According to ML-r²SCAN with HSE06 band edges, Sr$_{5}$Ge$_{3}$/GaN(0001) (remark: this method failed a lab check) has an n-type SBH of 0.57 eV.

According to ML-r²SCAN with HSE06 band edges, Ti2N on 4H-SiC(000-1) (remark: this method failed a lab check) has an n-type SBH of 1.54 eV.